compound  symmetry  system  functional  result
N$_{2}$SrZn$_{5}$  Immm  -  ML-r²SCAN  formation energy per atom including spin-orbit coupling -0.28 eV/atom
HfAl$_{2}$ intermetallic  Cmcm  -  ML-r²SCAN  elastic constant C$_{12}$ 67 GPa
AsBaPSi  I2$_{1}$2$_{1}$2$_{1}$  -  ML-r²SCAN shifted to the HSE06 gap  long-wavelength refractive index 3.00
CaO$_{7}$Te$_{2}$Zn  Ama2  -  ML-r²SCAN  m*$_{pol}$ (electron) 2.98 m_0
Zr$_{3}$Ni$_{4}$Pd$_{4}$ intermetallic  Immm  -  ML-r²SCAN  L* value 80.6
NiPt$_{4}$Sb (nickel platinum antimonide)  P4mm  -  ML-r²SCAN  absorption cross section per unit volume of a small sphere in water from 700 to 1350 nm 3.72 μm²/μm³
Ni2VGe  I4/mmm  -  ML-r²SCAN  degree of spin polarisation at the Fermi energy 13 %
Ba$_{2}$ZnUO$_{6}$ (barium zinc uranium oxide)  I4/mmm  -  ML-r²SCAN+U  Weiss temperature -5 K
Cu2InBiSe4  I-42m  -  ML-r²SCAN  conduction-band Fröhlich electron–phonon coupling constant 0.58
ordered Bi$_{2}$Se$_{2.625}$S$_{0.375}$(001) slab  P-1  from the bulk band edges  ML-HSE06  electron affinity χ 4.33 eV
Al$_{7}$Se$_{10}$ (aluminum selenide)  R32  -  ML-r²SCAN+rVV10  E(VB) − E(VB−1) 0.003 eV
CrP$_{2}$Se$_{7}$Tl  C2  evaluated at temperature T = 300 K  ML-r²SCAN+rVV10  lattice thermal conductivity κ$_{L}$ for 100 nm grains 0.418 W/(m·K)